Estimates for ideal, clean interfaces

## Y₅Ge₃(101̄0) [P6₃/mcm] on MoGe₂(001) [Pnma]
ML-r²SCAN+rVV10 results
work of separation (WoS): 2.71 J/m²